Provenance: each value below was estimated by a machine-learned model emulating the named method, and none was calculated or measured. Some random noise has been added.

Note that the ML-predicted HSE06 E_b (neutral pair from neutral constituents, isolated defects minus complex) for the zinc–calcium complex (Znᵢ–Ca_Be) in wurtzite BeO (#186) is 0.81 eV.
ML-predicted HSE06 E_b (energy released on pairing) for neutral defects for the (Clᵢ–Al_Ga) defect complex in GaAs: about 0.2 eV.
As for a Cr–O defect pair (Cr_i–O_i) in wurtzite beryllia, the binding energy (positive if they attract) (between neutral defects) with ML-predicted HSE06 comes out at 5.29 eV.
For the Vac_Sn–Cl_i complex in rutile stannic oxide, the binding energy (positive if they attract) (between neutral defects) expected from ML-predicted HSE06 is 6.6 eV.
The ML-predicted HSE06 functional places the binding energy (positive if they attract) (between neutral defects) for a vacancy of Y next to interstitial Ag in cubic Y2O3 (Ia-3) at 7.36 eV.
Based on ML-predicted HSE06, the E_bind (energy released on pairing) for neutral pair from neutral constituents for an As substitutional on O complexed with a Ti substitutional on Cu in cuprite (red copper oxide) is estimated at 1.68 eV.
We report the ML-predicted HSE06 binding energy E_b (isolated defects minus complex) for neutral defects for a Sc interstitial defect paired with substitutional Si on the Ga site in zinc-blende GaSb (F-43m) as 0.2 eV.
The value we adopt for the ML-predicted HSE06 pairing energy for neutral defects (isolated defects minus complex) of a gold interstitial neighboring a chromium interstitial in cubic Sc$_{2}$O$_{3}$ is 3.19 eV.
The ML-predicted HSE06 data give the association energy for neutral pair from neutral constituents (> 0 is attractive) for a complex of the Co interstitial and S incorporated on the O sublattice in zircon-type ZrSiO4 as about 0.5 eV.
Applied to scandium replacing zinc neighboring arsenic replacing zinc in zinc telluride (ZnTe) (F4̄3m, cubic), ML-predicted HSE06 gives the pair binding energy (neutral defects, positive = bound) as about 0.4 eV.
The predicted pairing energy for neutral defects (positive means attraction) for the Re-Zn pair (Re_Al–Zn_Al) in θ-aluminum(III) oxide (No. 12), using ML-predicted HSE06, is 2.03 eV.
With ML-predicted HSE06, the binding energy (positive if they attract) (between neutral defects) for Ni on La's site next to Ru on La's site in rhombohedral LaAlO3 (R-3c) is -1.1 eV.
